Estimates from a network trained on simulations (not simulated directly)

ML-r2SCAN meta-GGA run on Ga2InSbP2 (space group #21) finished: high-frequency dielectric constant ε∞ (r2SCAN) = 11.7
ML-r2SCAN meta-GGA run on V2WRe (space group Fm-3m) finished: heat of formation = -0.29 eV per atom
ML-r2SCAN+rVV10 run on Co4RbSb12 (space group #204) finished: plasma frequency = 1.90 eV
ML-r2SCAN meta-GGA run on Sc3Rh4Sn (space group Pmma) finished: heat of formation = -0.94 eV per atom
ML-r2SCAN meta-GGA run on Ba2TaNbO6 (space group Fm-3m) finished: bulk modulus B0 = 189 GPa
ML-r2SCAN meta-GGA run on amorphous Zn66Al18Ge16 oxide (remark: a learned potential made the glass) finished: static k value = 11.0
ML-HSE06 hybrid DFT run on Mo2Rb2O7 (space group #14) finished: electronic contribution to the dielectric constant = 3.19
ML-r2SCAN with HSE06 band edges run on SrMgO2 (space group P3121), La on Sr's site, in the growth that favours it most (remark: further charges may be stable) finished: midgap formation energy = -1.30 eV
ML-r2SCAN with HSE06 band edges run on AlAs(110)–Ti3Rh5 interface (remark: this method failed a lab check) finished: electron Schottky barrier = 0.84 eV
ML-r2SCAN meta-GGA run on largely disordered Zr3Ni on amorphous ZrO2 with 7 O/nm² between them (remark: a learned potential made the glass; this method failed a lab check) finished: Φm,eff = 3.55 eV
ML-r2SCAN meta-GGA run on Ir3Mn (space group #221) finished: αV/3 at room temperature = 8.5 ppm/K
ML-HSE06 hybrid DFT run on HgRb2O2 (space group #65) finished: electronic contribution to the dielectric constant = 2.93